SrZnAsF (space group P4/nmm), La substitutional on Sr, optimal growth conditions for forming the defect by ML-r²SCAN with HSE06 band edges (remark: further charges may be stable) → formation energy with the Fermi level at midgap 0.00 eV
Ca₄HfZr₃S₁₂ (space group R3), La substitutional on Ca by an ML model of the study of a defect (r²SCAN, against HSE06's band edges) (remark: further charges may be stable) → defect formation energy for a midgap Fermi level, minimized over the allowed atomic chemical potentials -0.61 eV
YAl₃P₄ (space group P4̄3m), Mg substitutional on Al by an ML model of the study of a defect (r²SCAN, against HSE06's band edges, with one trapped carrier's self-interaction removed) (remark: further charges may be stable) → defect formation energy for a midgap Fermi level, minimized over the allowed atomic chemical potentials 0.57 eV
ZnP₂ (space group P4₃2₁2), Si substitutional on P, optimal growth conditions for forming the defect by ML-r²SCAN with HSE06 band edges (remark: further charges may be stable) → formation energy with the Fermi level at midgap 1.31 eV
W₂O₃(PO₄)₂ (space group Pnma), Ti substitutional on O, optimal growth conditions for forming the defect by ML-r²SCAN with HSE06 band edges (remark: further charges may be stable) → formation energy with the Fermi level at midgap 1.12 eV
KYMgCdSeS3 (space group R3m), N on S's site by an ML model of the study of a defect (r²SCAN+rVV10, against HSE06's band edges, with one trapped carrier's self-interaction removed) (remark: further charges may be stable) → defect formation energy for a midgap Fermi level, minimized over the allowed atomic chemical potentials 1.81 eV
Y₃GaO₆ (space group Cmc2₁), Ba substitutional on Y, optimal growth conditions for forming the defect by ML-r²SCAN with HSE06 band edges (remark: further charges may be stable) → formation energy with the Fermi level at midgap 1.13 eV
Na₂VO₂(AsO₄) (space group P1̄), vanadium-on-As antisite, optimal growth conditions for forming the defect by ML-r²SCAN with HSE06 band edges (remark: further charges may be stable) → formation energy with the Fermi level at midgap 0.36 eV
CsPrMgCd₂S₅ (space group P3m1), Pr-on-Cd antisite, optimal growth conditions for forming the defect by ML-r²SCAN with HSE06 band edges (remark: further charges may be stable) → formation energy with the Fermi level at midgap 0.59 eV
KBePO₄ (space group Pna2₁), N substitutional on O, optimal growth conditions for forming the defect by ML-r²SCAN with HSE06 band edges (remark: further charges may be stable) → formation energy with the Fermi level at midgap 1.89 eV
BiAsSe3 (space group P21/c), As vacancy, in the growth that favours it most by ML-r²SCAN+rVV10 with HSE06 band edges (remark: further charges may be stable) → formation energy with the Fermi level at midgap 0.84 eV
Hg₂CdTe₃ (space group Cc), interstitial Br by an ML model of the study of a defect (r²SCAN+rVV10, against HSE06's band edges) (remark: further charges may be stable) → defect formation energy for a midgap Fermi level, minimized over the allowed atomic chemical potentials 1.57 eV
ZnAl2O4 (space group Fd-3m), interstitial Al, in the growth that favours it most by ML-r²SCAN with HSE06 band edges (remark: further charges may be stable) → formation energy with the Fermi level at midgap 4.57 eV
InAlAs₂ (space group R3m), Ce substitutional on In, optimal growth conditions for forming the defect by ML-r²SCAN+rVV10 with HSE06 band edges (remark: further charges may be stable) → formation energy with the Fermi level at midgap 2.45 eV
CaZnSi2O6 (space group C2/c), Eu on Ca's site, in the growth that favours it most by ML-r²SCAN with HSE06 band edges (remark: further charges may be stable) → formation energy with the Fermi level at midgap -0.05 eV
RaLa₂O₄ (space group Pnma), Cl substitutional on O, optimal growth conditions for forming the defect by ML-r²SCAN with HSE06 band edges (remark: further charges may be stable) → formation energy with the Fermi level at midgap 0.31 eV